# Surrogate-model predictions for possibly hypothetical materials (not first-principles results)

## hexagonal Ru (P63/mmc), dilute-limit As incorporation
ML-DFT (r2SCAN) results
heat of solution from its element: 0.75 eV

## monoclinic ScAg2LaS4 (P2/m)
ML-DFT (r2SCAN) results
predicted band gap: 1.58 eV

## amorphous Pt77Mg23 oxide
ML-r²SCAN+rVV10 results
remark: a learned potential made the glass
Young's modulus: 87 GPa

## hexagonal NiHf6Te2 (P-62m)
ML-DFT (r2SCAN) results
bulk modulus: 132 GPa

## Ti2In2Te7 (C2/m)
ML-DFT (r2SCAN) results
bulk modulus: 23.0 GPa

## orthorhombic Au3Fe3Mn2 (Immm)
ML-r²SCAN, quasi-harmonic to first order results
mean linear thermal expansion at 300 K by r2SCAN: 14.3 10⁻⁶/K

## cubic Cd2Mn6B (F-43m)
ML-DFT (r2SCAN) results
bulk modulus: 79 GPa

## In0.5625Al0.0625Ga0.375As/CdS0.5Se0.5 on InP(001)
ML-HSE06 + spin-orbit coupling results
remark: this method failed a lab check
hole barrier from the first layer into the second: 0.97 eV

## GaNbMoO7 (Cc)
ML-DFT (r2SCAN) results
hole mass: 4.1 m_e

## monoclinic AuCa2O3 (C2/m)
ML-hybrid DFT (HSE06) results
predicted band gap: 1.96 eV

## Al with Tc in solid solution (750 K)
ML-DFT (r2SCAN) results
free energy of segregation to grain boundaries: -0.27 eV

## monoclinic RhFeS4 (P21/c), (001) surface
ML-DFT (r2SCAN) results
surface energy: 0.72 J/m2